Estimates from a network trained on simulations for known or invented materials

MnReF6 in R-3 / ML-r2SCAN / vibrational Helmholtz free energy at 100 K 48.4 meV per atom
rhombohedral Na2NiTeO6 in #148 / ML-r2SCAN / vibrational Helmholtz free energy at 100 K 68.2 meV per atom
triclinic InGaGe2P2Se2 in #2 / ML-r2SCAN+rVV10 / vibrational Helmholtz free energy at 100 K 30.0 meV per atom
rhombohedral ScBiTe3 in #160 / ML-r2SCAN+rVV10 / vibrational Helmholtz free energy at 100 K 10.8 meV per atom
matlockite-type GdOCl / ML-r2SCAN+rVV10 / vibrational Helmholtz free energy at 100 K 41.9 meV per atom
rhombohedral FrRa2Co2F9 in #160 / ML-r2SCAN+U / vibrational Helmholtz free energy at 100 K 33.0 meV per atom
Zn3Ga2S6 in R3m / ML-r2SCAN / vibrational Helmholtz free energy at 100 K 36.2 meV per atom
NiPt3 in Pnma / ML-r2SCAN / vibrational Helmholtz free energy at 100 K 18.6 meV per atom
monoclinic Sc2OS2 in #14 / ML-r2SCAN / vibrational Helmholtz free energy at 100 K 49.5 meV per atom
cubic GeC in #216 / ML-r2SCAN / vibrational Helmholtz free energy at 100 K 86.5 meV per atom
orthorhombic BeV5Cr3O18 in #26 / ML-r2SCAN+U / vibrational Helmholtz free energy at 100 K 79.8 meV per atom
triclinic Na2NiW2O8 in #2 / ML-r2SCAN+U / vibrational Helmholtz free energy at 100 K 66.6 meV per atom
tetragonal Cs5Na3Sn2O6 in #129 / ML-r2SCAN / vibrational Helmholtz free energy at 100 K 27.8 meV per atom
LaPrTeF4 in R-3m / ML-r2SCAN / vibrational Helmholtz free energy at 100 K 33.2 meV per atom
Dy2NSF in C2/m / ML-r2SCAN / vibrational Helmholtz free energy at 100 K 44.3 meV per atom
triclinic GaPO3S in #1 / ML-r2SCAN / vibrational Helmholtz free energy at 100 K 80.5 meV per atom
hexagonal Ca5Cr3O12I in #173 / ML-r2SCAN+U / vibrational Helmholtz free energy at 100 K 61.3 meV per atom
tetragonal Rb2PdI2Br4 in #139 / ML-r2SCAN+rVV10 / vibrational Helmholtz free energy at 100 K 3.0 meV per atom
monoclinic BaPrBS4 in #11 / ML-r2SCAN / vibrational Helmholtz free energy at 100 K 40.9 meV per atom
cubic Co3BiN in #221 / ML-r2SCAN / vibrational Helmholtz free energy at 100 K 39.1 meV per atom
monoclinic Na2SiS3 in #14 / ML-r2SCAN / vibrational Helmholtz free energy at 100 K 38.9 meV per atom
orthorhombic Sr2Cu3O5 in #65 / ML-r2SCAN / vibrational Helmholtz free energy at 100 K 49.6 meV per atom
monoclinic U2Zn2Cr3BO13 in #15 / ML-r2SCAN+U / vibrational Helmholtz free energy at 100 K 73.1 meV per atom
Sr2CuF6 in Cmce / ML-r2SCAN / vibrational Helmholtz free energy at 100 K 41.0 meV per atom
tetragonal FeCrAsO6 in #102 / ML-r2SCAN+U / vibrational Helmholtz free energy at 100 K 77.8 meV per atom
tetragonal Na6OCl4 in #128 / ML-r2SCAN+rVV10 / vibrational Helmholtz free energy at 100 K 28.1 meV per atom
monoclinic Te3O4 in #14 / ML-r2SCAN+rVV10 / vibrational Helmholtz free energy at 100 K 49.9 meV per atom
rhombohedral Li3ScTe3 in #148 / ML-r2SCAN+rVV10 / vibrational Helmholtz free energy at 100 K 28.6 meV per atom
rhombohedral Mg2In17 in #166 / ML-r2SCAN / vibrational Helmholtz free energy at 100 K 1.5 meV per atom
rhombohedral Mg4GeSi in #166 / ML-r2SCAN / vibrational Helmholtz free energy at 100 K 37.4 meV per atom
NaRhRuO4 in Pnma / ML-r2SCAN / vibrational Helmholtz free energy at 100 K 67.5 meV per atom
triclinic Ba8Zn9Cd3O20 in #2 / ML-r2SCAN / vibrational Helmholtz free energy at 100 K 42.6 meV per atom